Machine-learning estimates for possibly hypothetical materials (not calculations):

Within ML-DFT-r2SCAN, AlAu6Sr [P4/mmm] is found to have an intraband plasma frequency of 5.22 eV.

Within ML-r2SCAN+rVV10, HfS2 (0001)/BaSnO3 (100), lattice match 2 (remark: this method failed a lab check) is found to have an interfacial work of separation of 0.46 J/m^2.